ML estimates:

| Compound | Functional | Remark | Estimated Tauc gap energy ET [eV] |
|---|---|---|---|
| a-HfYZrOx (Hf:Y:Zr = 44:36:20) | ML-r²SCAN with HSE06's shift | a learned potential made the glass; this method failed a lab check | 5.35 |
| a-P–Te–Se (8 at.% P, 23 at.% Te and 69 at.% Se) | ML-r²SCAN with HSE06's shift | a learned potential made the glass; this method failed a lab check | 1.00 |
| a-SiTiZrBOx (Si:Ti:Zr:B = 33:25:22:20) | ML-r²SCAN with HSE06's shift | a learned potential made the glass; this method failed a lab check | 4.55 |
| a-Si–Sb–P–Te (17 at.% Si, 30 at.% Sb, 22 at.% P and 31 at.% Te) | ML-r²SCAN with HSE06's shift | a learned potential made the glass; this method failed a lab check | 0.54 |
| a-SiBaAlPOx (Si:Ba:Al:P = 69:13:11:7) | ML-r²SCAN with HSE06's shift | a learned potential made the glass; this method failed a lab check | 6.79 |
| a-TiPOx (Ti:P = 50:50) | ML-r²SCAN with HSE06's shift | a learned potential made the glass; this method failed a lab check | 4.19 |
| a-TaSiTiOx (Ta:Si:Ti = 64:25:11) | ML-r²SCAN with HSE06's shift | a learned potential made the glass; this method failed a lab check | 4.63 |
| amorphous Ag45Ge10Te45 | ML-r²SCAN with HSE06's shift | a learned potential made the glass; this method failed a lab check | 0.72 |
| a-HfYOx (Hf:Y = 69:31) | ML-r²SCAN with HSE06's shift | a learned potential made the glass; this method failed a lab check | 5.50 |
| amorphous Sb12In4Se84 | ML-r²SCAN with HSE06's shift | a learned potential made the glass; this method failed a lab check | 1.26 |
| amorphous Si40Ge35Ca25 oxynitride with 25% N | ML-r²SCAN with HSE06's shift | a learned potential made the glass; this method failed a lab check | 4.54 |
| a-SiGaOx (Si:Ga = 78:22) | ML-r²SCAN with HSE06's shift | a learned potential made the glass; this method failed a lab check | 5.41 |